Estimated by a model fitted to DFT

We ran ML-r2SCAN+rVV10 on a cubic YbHg(110)/cubic SrMg(110) stack and found that its work of separation W_sep is 1.43 J/m². When a film of Pd(111) on SrVO₃(110) (cubic perovskite type) is calculated with ML-r2SCAN+rVV10 (remark: this method has passed no lab check, and failed one on pairs that react), the work of separation W_sep is 1.3 J/m².